Within ML-r²SCAN, tetragonal SrPtAl₆ intermetallic [P4/mmm, no. 123] is found to have an imaginary dielectric function ε2 (interband only) at 5 eV of 5.43.